According to ML-r²SCAN, amorphous In48Ga39Zn13 oxide (remark: a learned potential made the glass) has a dielectric constant κ (static) of 14. According to ML-r2SCAN+rVV10, AgMg (110) on top of baddeleyite-type ZrO2 (−111) (remark: this method failed a lab check) has an ideal work of separation of 1.1 J/m^2. At the ML-r2SCAN+rVV10 with HSE06 band edges level, OsAl2 (001) with a MgAs4 (100) overlayer shows a valence band discontinuity ΔE_v (positive if higher in the film) of 0.0 eV. At the ML-r²SCAN level, Tc in the Au matrix (T = 400 K) shows a grain boundary segregation free energy of -0.1 eV. At the ML-r²SCAN level, Mg2Ti3Mn2In2Au9 (Cm) shows a B_0 of 120 GPa. According to ML-r2SCAN+U, SrFeSbMoO8 (P-1) (at 300 K) has a κ_L (isotopically pure) of 2.1 W/(m K). According to ML-r²SCAN, LiZn2AlS4 (Pmn21) has an average lattice thermal conductivity κ_L at 300 K without isotope scattering (Boltzmann transport equation, r2SCAN) of 13 W/(m K). At the ML-r2SCAN and HSE06 level, SrCuSb2O5 (P1) shows a high-frequency relative permittivity of 4.4. According to ML-r2SCAN+rVV10, Nb9SnTe2W3S24 (Pmmm) has a heat of formation of -1.0 eV atom⁻¹. At the ML-r²SCAN level, Y14ZnPd (P4/mmm) shows an estimated E_g of 0.0 eV. At the ML-r2SCAN+U+rVV10 level, Rb4TlCo2Br9 (Pna21) shows a B_0 of 16 GPa. At the ML-HSE level, LiIn4P3Te2 (R-3) shows a high-frequency relative permittivity of 8. At the ML-r²SCAN level, a (001)-oriented surface of BaNd2O4 (Pnma) (remark: 4f levels left out) shows a valence band maximum below the vacuum level of 4.8 eV. At the ML-r2SCANh level, Y2Ta3Zn9Co3N14 (Cmm2) shows a high-frequency relative permittivity of 7.7. According to ML-r2SCAN+U, Gd2CoMnO6 (P21/c) has a conduction-band effective mass of 2.3 m₀. At the ML-r2SCAN+rVV10 level, La4SiBiTe2 (P2/m) shows a B_0 of 57 GPa. According to ML-r²SCAN, Na2(OH)Cl (Pnma) has a static dielectric constant of 5.5. At the ML-r²SCAN level, amorphous Ti86Pb14 oxide (remark: a learned potential made the glass) shows a dielectric constant κ (static) of 32. According to ML-r2SCAN+rVV10, a (001)-oriented surface of K3Sr2NpSe6 (C2/m) has a valence band maximum below the vacuum level of 3.1 eV. According to ML-DD-RSH-CAM, W on Nb's site in LuNbO4 (C2/c) (remark: further charges may be stable) has a trap level E_t − E_v (+/0) of 4.3 eV. According to ML-r2SCAN+rVV10, Pd2AlAg (P4/mmm) has a B_0 of 159 GPa. At the ML-r²SCAN level, Pt7C (P-1) shows an estimated E_g of 0.0 eV. According to ML-r2SCAN+U, NiTeO4 (P31) has a conduction-band effective mass of 0.4 m₀. At the ML-r²SCAN level, Zr32N43 (C2/m) shows an estimated E_g of 0.0 eV. According to ML-r2SCAN+rVV10, Cs3RbAu2H6 (P-3m1) has a conduction-band effective mass of 0.6 m₀. According to ML-HSE06 with spin–orbit coupling, GaSb/Zn0.375Cd0.1875Mg0.4375S0.375Se0.625 on In0.55Ga0.45As(001) (remark: this method failed a lab check) has a valence band discontinuity ΔE_v (positive if higher in the first layer) of 2.2 eV. At the ML-r²SCAN level, Mg8Al16Ga6Ir3 (C2/m) shows a plasma frequency of 3.6 eV. At the ML-r2SCAN+rVV10 level, Ag2CrV3S8 (P-4m2) shows a B_0 of 87 GPa. At the ML-r2SCAN+rVV10 with HSE06 band edges level, Pd3Sn (100) deposited on Sr2PdO3 (001) (remark: this method failed a lab check) shows a Schottky barrier height for electrons of 0.8 eV. At the ML-r²SCAN level, La6In5Al (Immm) shows an estimated E_g of 0.0 eV. According to ML-r2SCAN+U, Y7Mn8SiTe8O48 (P1) has a hole mass of 12 m₀. At the ML-r2SCAN+rVV10 level, Ba0.48Si0.41B0.11Ox glass (remark: a learned potential made the glass) shows a ΔE_form of -3.1 eV atom⁻¹.